Predictions of a model fitted to DFT for materials that may not exist:

Within ML-r2SCAN+rVV10, Sn2GeAs4 (space group P1) is found to have a modulus of rigidity of 27 GPa. Within ML-r2SCAN+D4, TiNbSe4 (space group P2/m) is found to have a modulus of rigidity of 25 GPa. Within ML-r²SCAN, SrCd2O3 (space group Immm) is found to have a modulus of rigidity of 47 GPa. Within ML-r2SCAN+U, ScSb2O4 (space group I41/amd) is found to have a modulus of rigidity of 28 GPa. Within ML-r2SCAN+rVV10, MgAl3In4Pd5 (space group P-3m1) is found to have a modulus of rigidity of 41 GPa. Within ML-r²SCAN, ScTi2Pd9 (space group P4/mmm) is found to have a modulus of rigidity of 86 GPa. Sc3CoSb2Ba3 (space group P-62m) was studied in ML-r²SCAN, where its modulus of rigidity equals 23 GPa. Within ML-r²SCAN, KS2AtO8 (space group C2/m) is found to have a modulus of rigidity of 11 GPa.